Surrogate-model predictions

compound & theory & work of separation [J/m^2] \\
\hline
I4/mmm NbGa3(001) on P-6m2 WC(11-20) & ML-predicted r2SCAN+rVV10 & 3.74 \\